ML-r2SCAN+rVV10 predicts that Ca5MgP2Cl6 (space group P21) has an electron band mass of 0.7 mₑ. ML-r2SCAN predicts that Li4Sr6Ge3N9 (space group C2/m) has an electron band mass of 0.8 mₑ. ML-r2SCAN predicts that InMgF5 (space group C2/c) has an electron band mass of 0.6 mₑ. ML-r2SCAN gives Ca2BaH5F (space group P4/nmm) an electron band mass of 0.7 mₑ.